Machine-learning estimates, not calculations

## tetragonal Sr2ZnN2(110) with an orthorhombic Pt2Ge3(100) overlayer
ML-estimated r2SCAN+rVV10 results
remark: this method failed a lab check: work of separation
work of separation: 1.8 J/m2

## tetragonal CdAs2(100) with a rhombohedral Sb2Te2Se(0001) overlayer
ML-estimated r2SCAN+rVV10 results
work of separation: 0.4 J/m2

## rhombohedral Bi2Te2S(0001) with a fcc Pd(100) overlayer
ML-estimated r2SCAN+rVV10 results
remark: this method failed a lab check: work of separation
work of separation: 1.5 J/m2

## tetragonal SrAu2O4(110) with a hexagonal ZrNi3(10-10) overlayer
ML-estimated r2SCAN+rVV10 results
remark: this method failed a lab check: work of separation
work of separation: 4.5 J/m2

## CsCl-type TmTl(100) with an α-W(110) overlayer
ML-estimated r2SCAN+rVV10 results
work of separation: 3.3 J/m2

## P63/mmc Sc2O2S(0001) on I4/mmm Ba2PbO4(001)
ML-estimated r2SCAN+rVV10 results
work of separation: 1 J/m2

## P6422 TaSi2(10-10) on R-3m CuRhO2(10-14)
ML-estimated r2SCAN+rVV10 results
remark: this method failed a lab check: work of separation
work of separation: 3.6 J/m2

## hexagonal MoTe2(0001) with a fcc Co(100) overlayer
ML-estimated r2SCAN+rVV10 results
remark: this method failed a lab check: work of separation
work of separation: 1.2 J/m2